Machine-learning estimates, not calculations

Crystal & Space group & Case & Theory & Remark & Result \\
\hline
α-Al2O3 & R-3c & Fe on Al's site next to P on Al's site & ML-predicted HSE & - & pair binding energy for Fermi level at the conduction band minimum (positive = bound) -0.68 eV \\
ordered Hf$_{0.5}$Zr$_{0.5}$O$_2$ & Pc, no. 7 & pair made of substitutional B on the Hf site and substitutional Sr on the Zr site, an ordered alloy & ML-HSE & - & pair binding energy for (B$_{Hf}$-Sr$_{Zr}$)$^{0}$ formed from B$_{Hf}^{0}$ + Sr$_{Zr}^{0}$ (positive = bound) 1.84 eV \\
zincblende InP & - & pair made of substitutional Ga on the P site and Fe at an interstitial site & estimated HSE & - & pair binding energy for Fermi level at the valence band maximum (positive = bound) 0.16 eV \\
InGaZnO4 & P2/m & Fe on Zn's site next to Li on In's site, an ordered alloy & estimated HSE & - & pair binding energy for (Fe$_{Zn}$-Li$_{In}$)$^{+}$ formed from Fe$_{Zn}^{+}$ + Li$_{In}^{0}$ (positive = bound) 0.33 eV \\
WS2 & P63/mmc & Br migration by the interstitial mechanism, bulk 2H, charge +1 & surrogate HSE & - & migration barrier 0.75 eV \\
MgO & Fm-3m & Sb migration by the vacancy mechanism, rock-salt, on Mg's site, paired with a vacancy of Mg, charge +1 & ML-predicted HSE & - & migration barrier 3.48 eV \\
SiC & P63mc & Fe migration by the vacancy mechanism, 4H, on C's site, paired with a vacancy of C, charge 0 & ML-predicted r²SCAN & - & migration barrier 4.58 eV \\
hexagonal GeO$_2$ & - & pair made of substitutional S on the O site and vanadium at an interstitial site & estimated HSE & - & pair binding energy for Fermi level at the host's own trapped hole's level (positive = bound) -1.58 eV \\
quartz (SiO$_2$) & P3$_2$21, no. 154 & pair made of substitutional P on the Si site and substitutional Y on the Si site & ML-HSE & shallow levels aren't counted & (0/2−) charge transition level above the VBM 6.66 eV \\
GaSb & F$\bar{4}$3m, no. 216 & Ti diffusing interstitially, zinc-blende, charge state +1 & ML-HSE & - & migration barrier 1.36 eV \\
diamond cubic Si & Fd-3m & Mn on Si's site next to interstitial Mn & ML-estimated HSE & shallow levels aren't counted & (+/0) charge transition level above the VBM 0.79 eV \\
cassiterite (SnO$_2$) & - & pair made of substitutional Al on the Sn site and substitutional C on the O site & ML-estimated HSE & - & pair binding energy for (Al$_{Sn}$-C$_{O}$)$^{5+}$ formed from Al$_{Sn}^{-}$ + C$_{O}^{6+}$ (positive = bound) 3.79 eV \\
hafnon (HfSiO$_4$) & - & pair made of substitutional Be on the Hf site and substitutional W on the Si site & ML-predicted HSE & - & pair binding energy for (Be$_{Hf}$-W$_{Si}$)$^{2-}$ formed from Be$_{Hf}^{2-}$ + W$_{Si}^{0}$ (positive = bound) 0.76 eV \\
zinc-blende CdTe & F-43m & In on Cd's site next to S on Te's site & ML-estimated HSE & - & pair binding energy for (In$_{Cd}$-S$_{Te}$)$^{+}$ formed from In$_{Cd}^{+}$ + S$_{Te}^{0}$ (positive = bound) 0.08 eV \\
YOF & R$\bar{3}$m, no. 166 & W diffusing interstitially, rhombohedral, charge state +6 & surrogate HSE & - & migration barrier 2.55 eV \\
wurtzite AlN & P6$_3$mc, no. 186 & pair made of substitutional Fe on the Al site and Na at an interstitial site & estimated HSE & - & pair binding energy for (Fe$_{Al}$-Na$_{i}$)$^{0}$ formed from Fe$_{Al}^{-}$ + Na$_{i}^{+}$ (positive = bound) 1.03 eV \\